Estimates, from a fitted model

# ML-estimated elastic constant C33 [GPa]; ML-estimated volume per atom V₀ [Å³]; ML-estimated Debye temperature [K]; ML-estimated highest phonon frequency [cm⁻¹]
Ti0.9Ni0.1B1.97: 440, 8.5, 1100, 909
RbHgCl3: 43, 30, 160, 256
ordered SrBr1.5Cl0.5: 55, 31, 190, 173
SeO: 80, 18.8, 190, 676
Al5Sn3: 110, 22, 280, 275
F2 (P63/mmc, No. 194): 11, 15.1, 160, 1116
TmAl2Pd16: 230, 15.2, 290, 278
ordered CGe0.6Si0.4: 460, 11.4, 830, 884
Mn5As3: 170, 15.9, 280, 262
RbNiH3: 56, 13.0, 260, 1457
Ti4Te6Se: 55, 25, 210, 280
Zn0.06Sr0.94P2: 80, 24, 310, 453
B2H: 74, 8.8, 770, 2647
PZn2: 110, 18.1, 330, 307
Zn6CdTe3Se4: 100, 26, 230, 225
SmTlTeSF6: 48, 19.2, 180, 644
CaIBr (P4/nmm, No. 129): 20, 37, 150, 213
Sr0.2La1.8CuO4: 250, 13.5, 420, 605
MgBeF4: 150, 10.9, 570, 834
Ru0.25Os0.75: 786, 13.9, 480, 227
CeRhGa5: 180, 18.5, 320, 258
Ca5P3Se12F: 66, 25, 230, 526
Ca3Pt2Cl2O5: 110, 15.6, 270, 674
ordered K1.5Na0.5CrS4: 31, 26, 220, 519